What's the ML-estimated thermal conductivity of Ag<sub>6</sub>BiP? It's 20 W/(m K).
What's the ML-estimated thermal conductivity of BiWRuO<sub>6</sub>? It's 7.9 W/(m K).
What's the ML-estimated thermal conductivity of Cu<sub>3</sub>NbS<sub>3.35</sub>Se<sub>0.65</sub> [P-43m, cubic]? It's 2.8 W/(m K).
What's the ML-estimated thermal conductivity of Ba<sub>3</sub>Gd<sub>2</sub>In<sub>6</sub>Bi<sub>2</sub>As<sub>6</sub>? It's 1.5 W/(m K).